Estimates, from a fitted model

Columns: ML-estimated high-frequency dielectric constant; ML-estimated bulk modulus [GPa]
Ba2Y2Mn3.3Fe0.7O11.08 = 5.7 134
Rb7Te3I18Br = 5.3 12.9
Dy2Zr2O7 = 4.23 169
RbCaI3 = 3.31 13.8
SeF2 = 2.85 16.0
Sc2Se3 = 8.1 56
Cd0.76Zn0.24O = 5.1 150
Ba3Ho2O5H2 = 4.17 80
Sr2H3Au4F19 = 2.30 25.2
Ir0.5695V0.1005S2 = 10.3 64
In0.7Al0.3As = 10.4 64
BiO6Sc3 = 4.80 146
Cs2MnPbBr4Cl6 = 3.65 11.3
K2B2Ag2O5 = 2.93 43.9
Fe0.02Ga0.98N = 5.2 202
Gd2Al2P2S11 = 5.5 41.6